ML-r2SCAN+rVV10 predicts that Pnma SrY2O4(001) on Pm-3m HoTl(110) (remark: this method failed a lab check) has a separation work of 1.55 J m⁻².